orthorhombic Mg2Sb2O7 (110) [Pnna], from the bulk band edges by ML-hybrid DFT (HSE06) => ionization potential (IP) 8.72 eV
monoclinic In4Te3SO16F4 (001) [C2/c], from the bulk band edges by ML-hybrid DFT (HSE06) => ionization potential (IP) 8.51 eV
tetragonal HfZr2Ni4Sb4 (102) [P-42m], from the bulk band edges by ML-DFT (r2SCAN) => ionization potential (IP) 4.54 eV
orthorhombic ordered Ba0.5Sr1.5Si0.75Ge0.25O4 (110) [Pnma], from the bulk band edges by ML-DFT (r2SCAN) => ionization potential (IP) 4.85 eV
monoclinic YPSe3 (301) [P21], from the bulk band edges by ML-hybrid DFT (HSE06) => ionization potential (IP) 6.01 eV
LaCuOSe [P63mc], (10-13) surface, from the bulk band edges by ML-hybrid DFT (HSE06) => ionization potential (IP) 4.54 eV
orthorhombic CoC4N6 (110) [Pnnm], from the bulk band edges by ML-hybrid DFT (HSE06) => ionization potential (IP) 7.69 eV
tetragonal Ca3Be2Cd6Ge2As10 (120) [I-4], from the bulk band edges by ML-hybrid DFT (HSE06) => ionization potential (IP) 4.57 eV
orthorhombic ZnIBrCl2 (101) [Ima2], from the bulk band edges by ML-hybrid DFT (HSE06) => ionization potential (IP) 7.10 eV
ScPaS4 [R-3m], (10-14) surface, from the bulk band edges by ML-hybrid DFT (HSE06) => ionization potential (IP) 6.58 eV
ZnAs2Si [I-42d], (101) surface, from the bulk band edges by ML-hybrid DFT (HSE06) => ionization potential (IP) 4.95 eV
rhombohedral RbNdO2 (01-15) [R-3m], from the bulk band edges by ML-r2SCAN+U (remark: 4f levels left out) => ionization potential (IP) 3.83 eV
rhombohedral MgTiO3 (10-11) [R-3], from the bulk band edges by ML-hybrid DFT (HSE06) => ionization potential (IP) 8.39 eV
tetragonal NaGaH4 (001) [I41/a], from the bulk band edges by ML-DFT (r2SCAN) => ionization potential (IP) 6.94 eV
monoclinic Cs3SnPTe2 (111) [P21/c], from the bulk band edges by ML-r2SCAN+rVV10 => ionization potential (IP) 3.42 eV
InPO3 [P21], (10-1) surface, from the bulk band edges by ML-hybrid DFT (HSE06) => ionization potential (IP) 5.78 eV